Estimated by a model fitted to DFT

* SiC [F-43m], Ba migration by the vacancy mechanism, 3C, on C's site, paired with a vacancy of C, charge -2: ML-r2SCAN migration barrier 5.04 eV
* rutile GeO₂ [P4₂/mnm, no. 136], diffusion of interstitial palladium, +2 charge state: ML-estimated r2SCAN migration barrier 0.95 eV